Estimated by a model fitted to DFT

Calculations on the Au_C-Sn_C pair in 4H-SiC [P63mc] with estimated HSE06 (remark: shallow levels aren't counted) yield a transition level above valence band (+2/+1) of 0.41 eV.
With estimated HSE06, we obtain for the 1NN complex of a single Ca atom replacing Al with Sn on the Al sublattice in α-Al2O3 (remark: shallow levels aren't counted) a transition level above valence band (0/-2) of 6.21 eV.
With surrogate HSE06, we obtain for Mn on Zr's site next to interstitial C in monoclinic ZrO2 [P21/c] (remark: shallow levels aren't counted) a transition level for -3/-4 relative to the VBM of 4.41 eV.
Calculations on the nearest-neighbour pair of C at a site normally held by O and an extra K atom between lattice sites in HfO2 [Pca21] with estimated HSE06 (remark: shallow levels aren't counted) yield a +3/+1 level relative to the VBM of 2.8 eV.
With ML-HSE06, we obtain for interstitial Fe next to interstitial H in wurtzite GaN [P63mc] (remark: shallow levels aren't counted) a transition level above valence band (+2/+1) of 1.78 eV.